compound	space group	functional	adsorption energy of O by HSE06 [eV]
hexagonal Sr2IrTaO6(0001) surface	P63/mmc	an ML model of the study of adsorption in HSE06 (starting from r2SCAN's structures)	1.37